Crystal & Functional & Remark & Energy of formation (E_form) [eV per atom] \\
\hline
a-AlGeTaOx (Al:Ge:Ta = 55:38:7) & ML-r2SCAN & a learned potential made the glass & -2.69 \\